Estimated by a model fitted to DFT

| formula | method | remark | work of separation [J m-2] |
|---|---|---|---|
| SrTl (100) [Pm3̄m] on Nb (110) [Im3̄m] | ML-estimated r2SCAN+rVV10 | - | 2.32 |
| Pm-3m Sr3BiN(100) on P42/nmc ZrO2(100) | ML-estimated r2SCAN+rVV10 | - | 1.45 |
| Fm-3m PtIn2(110) on Pnma LaCrO3(100) | ML-estimated r2SCAN+rVV10 | this method failed a lab check: work of separation | 1.25 |
| R32 Ni3Se2(01-12) on P-4m2 InGaP2(100) [zincblende (110)] | ML-estimated r2SCAN+rVV10 | this method failed a lab check: work of separation | 1.46 |
| LaCuOS (001) [P4/nmm] on LaOF (100) [P4/nmm] | ML-estimated r2SCAN+rVV10 | - | 1.09 |
| andalusite-type Al₂SiO₅ (101) with a Nb (110) overlayer | ML-estimated r2SCAN+rVV10 | this method failed a lab check: a work of adhesion's change between two substrates | 1.59 |
| Mg (101̄1) [P6₃/mmc] on Ti₆Ge₅ (010) [Ibam] | ML-estimated r2SCAN+rVV10 | - | 1.82 |
| S-terminated 211 MAX-type Ti₂SC (0001) with a Ga (010) overlayer | ML-estimated r2SCAN+rVV10 | this method has passed no lab check, and failed one on pairs that react | 1.42 |